Estimated by a model fitted to DFT

- I4/m Nb5Te4(110) on R-3m Sb(0001): ML-r2SCAN+rVV10 separation work 0.3 J m⁻²
- Pmmn Ag3Sn(100) on Cmmm BiTi8O7(010): ML-r2SCAN+rVV10 separation work 1.5 J m⁻²
- face-centered cubic Al (100)/layered hexagonal MgMoN$_2$ (10$\bar{1}$2) stack: ML-r2SCAN+rVV10 (remark: this method failed a lab check: work of separation) separation work 3 J m⁻²
- tetragonal CuGaS$_2$ (101)/rhombohedral RbHoSe$_2$ (10$\bar{1}$4) stack: ML-r2SCAN+rVV10 separation work 0.6 J m⁻²
- P63/mmc V2AlC(0001) on P-3m1 SrMg2Bi2(10-11): ML-r2SCAN+rVV10 (remark: this method failed a lab check: work of separation) separation work 1.9 J m⁻²
- Hf (0001) on top of α-cristobalite-type SiO$_2$ (111): ML-r2SCAN+rVV10 (remark: this method failed a lab check: a work of adhesion's change between two substrates) ideal work of separation (W$_{sep}$) 2.2 J m⁻²
- α-Ga (111)/cubic PdCu$_3$ (110) stack: ML-r2SCAN+rVV10 separation work 3.2 J m⁻²
- tetragonal TaRu (101)/tetragonal BaNb$_4$O$_6$ (001) stack: ML-r2SCAN+rVV10 separation work 2.6 J m⁻²
- CsCl-type ErMg (110)/B2 SmRh (110) stack: ML-r2SCAN+rVV10 separation work 2.5 J m⁻²
- CsCl-type HoRh (100)/tetragonal SrGa$_4$ (112) stack: ML-r2SCAN+rVV10 separation work 3 J m⁻²
- tetragonal CuInS$_2$ (110)/orthorhombic perovskite NdScO$_3$ (100) stack: ML-r2SCAN+rVV10 separation work 1.1 J m⁻²
- P6/mmm NbAu2(11-20) on Pm-3m SrMnO3(100): ML-r2SCAN+rVV10 (remark: this method failed a lab check: work of separation) separation work 3.1 J m⁻²